| crystal | space group | case | method | remark | charge-state transition level (+1/0) under the CBM [eV] |
|---|---|---|---|---|---|
| BaCsSF | P4/nmm | S vacancy | ML-HSE06 | further charges may be stable | 0.81 |
| Al2GeO5 | #58 | boron dopant on a germanium site | ML-HSE06 | further charges may be stable | 4.77 |
| Hf2TeS6 | #12 | gallium dopant on a hafnium site | ML-HSE06 | further charges may be stable | 1.44 |
| Yb2LuI9O27 | #156 | oxygen self-interstitial | ML-HSE06 | further charges may be stable | 2.41 |
| BiB2O4Cl | #145 | chlorine self-interstitial | ML-r²SCAN with HSE06 band edges | further charges may be stable | 3.70 |
| Ag2CdGeTe3Se | #8 | rhenium dopant on a germanium site | ML-r²SCAN+rVV10 with HSE06 band edges | further charges may be stable | 0.17 |
| β-SnB4O7 | - | antimony dopant on a tin site | ML-r²SCAN with HSE06 band edges | further charges may be stable | 1.55 |
| Ba2OBiSb | #14 | bismuth-site vacancy | ML-HSE06 | further charges may be stable | 0.33 |